Q: What does ML-r²SCAN+rVV10 give for CsZnIn2N3 (C2/c)?
A: The modulus of rigidity (G) is 38.5 GPa.

Task: estimate the ML-r²SCAN result for barium molybdate (P63mc, #186).
Answer: modulus of rigidity (G) 16.3 GPa

Q: What does ML-r²SCAN give for Mg2CoIr2Pd (Pbam, #55)?
A: The modulus of rigidity (G) is 70 GPa.

Q: What does ML-r²SCAN+rVV10 give for SrSe2 (R-3m)?
A: The modulus of rigidity (G) is 10.9 GPa.